Machine-learning estimates, not calculations

Task: estimate the surrogate HSE06 result for Ge substituting for Si and Sr substituting for Si on neighbouring sites in α-quartz SiO2 (remark: shallow levels aren't counted).
Answer: ε(0/-1) referenced to the valence band edge 2.6 eV

Q: What does ML-estimated HSE06 give for a nearest-neighbor pair of an oxygen atom at an interstitial site and lanthanum at a zirconium site in monoclinic ZrO2 in P21/c (remark: shallow levels aren't counted)?
A: The ε(+2/+1) − E_V is 0.56 eV.

Task: estimate the surrogate HSE06 result for a vacancy of Hf next to a vacancy of Hf in monoclinic HfO2 in P21/c (remark: shallow levels aren't counted).
Answer: ε(-3/-4) referenced to the valence band edge 2.26 eV

Q: What does estimated HSE06 give for the Mg_Ga-V_Ga complex in wurtzite GaN in P63mc (remark: shallow levels aren't counted)?
A: The thermodynamic +1/0 level above the valence band is 0.59 eV.

Task: estimate the surrogate HSE06 result for one F atom in place of a host O atom in the first coordination shell of Cu occupying one Zr site in Hf0.5Zr0.5O2 in hafnia's polar orthorhombic form, with Hf and Zr in alternate (001) planes (remark: shallow levels aren't counted).
Answer: ε(-1/-2) − E_V 2.84 eV

Q: What does surrogate HSE06 give for B at a C site next to F substituting for C in 4H-SiC in P63mc (remark: shallow levels aren't counted)?
A: The energy of the +2/0 transition above the valence band top is 1.41 eV.

Task: estimate the ML-predicted HSE06 result for one Cu atom in an interstitial position as a nearest neighbour of La substituting for Al in α-Al2O3 (remark: shallow levels aren't counted).
Answer: transition level above valence band (+2/+1) 2.81 eV

Q: What does ML-HSE06 give for Cu occupying one Ga site with an extra F atom between lattice sites as its nearest neighbour in β-Ga2O3 (remark: shallow levels aren't counted)?
A: The thermodynamic charge transition level (+1/0) from the valence band is 0.57 eV.

Task: estimate the ML-HSE06 result for the first-neighbour pair formed by a single Ta atom replacing Si and Se on the O sublattice in hafnon, HfSiO4 (remark: shallow levels aren't counted).
Answer: +2/+1 level relative to the VBM 1.34 eV

Task: estimate the ML-HSE06 result for the Li_C-Mg_C complex in C in Fd-3m (remark: shallow levels aren't counted).
Answer: ε(0/-1) above the valence band maximum 2.22 eV

Q: What does estimated HSE06 give for an interstitial Ni atom next to substitutional Si on the B site in cubic BN (remark: shallow levels aren't counted)?
A: The transition level above valence band (0/-1) is 4.58 eV.

Q: What does surrogate HSE06 give for a nearest-neighbor pair of a V_Ga vacancy and substitutional As on the Sb sublattice in zinc-blende GaSb (remark: shallow levels aren't counted)?
A: The transition level above valence band (-1/-2) is 0.27 eV.